- NiKSb2: ML-estimated linear thermal expansion coefficient ~ 23.1 ×10⁻⁶ K⁻¹